Within ML-DFT (r2SCAN), Si0.53Ta0.47O2.01N0.15 glass (remark: a learned potential made the glass) is found to have a static dielectric constant of 9.0.
Within ML-DFT (r2SCAN), B0.49N0.23H0.28 glass (density 2.272 g/cm³) (remark: a learned potential made the glass) is found to have a static dielectric constant of 8.1.
ZrO2-Ta2O5-TiO2 glass (molar ratio 64.5:29:6.5) was studied in ML-DFT (r2SCAN) (remark: a learned potential made the glass), where its static dielectric constant equals 21.5.
Within ML-DFT (r2SCAN), amorphous Si54Ca38Y8 oxynitride with 7% N (remark: a learned potential made the glass) is found to have a static dielectric constant of 9.1.